Learned estimates of DFT results for real and hypothetical materials.

1. monoclinic Pt₈Zn₂Al (space group No. 12): ML-r2SCAN estimated band gap 0.00 eV
2. orthorhombic ordered Ba₂.₂₅Sr₀.₇₅TiMnSe₅.₂₅S₁.₇₅ (space group No. 63): ML-r2SCAN estimated band gap 0.00 eV